Surrogate-model predictions

## hexagonal La(0001) on a Ta₂Se₃(10-1) substrate
ML-r2SCAN+rVV10 results
work of separation: 1.72 J/m²

## Sr₂GeSe₄(100) on an InP(110) substrate
ML-r2SCAN+rVV10 results
work of separation: 0.75 J/m²

## I4/mmm La2BiO2(103) on Fm-3m Co(111)
ML-r2SCAN+rVV10 results
work of separation: 1.77 J/m²

## PaAs(100) on a BaPd(010) substrate
ML-r2SCAN+rVV10 results
work of separation: 0.81 J/m²

## RuO₂(101) on a hexagonal MoTe₂(0001) substrate
ML-r2SCAN+rVV10 results
remark: this method failed a lab check: work of separation
work of separation: 0.4 J/m²

## Ta₂AlC(0001) on a CaAl₄O₇(100) substrate
ML-r2SCAN+rVV10 results
remark: this method failed a lab check: work of separation
work of separation: 2.08 J/m²

## Pm-3n Mo3Ge(111) on R-3m B6P(0001)
ML-r2SCAN+rVV10 results
remark: this method failed a lab check: work of separation
work of separation: 3.72 J/m²

## β-Co(111) on a Li(111) substrate
ML-r2SCAN+rVV10 results
work of separation: 2.13 J/m²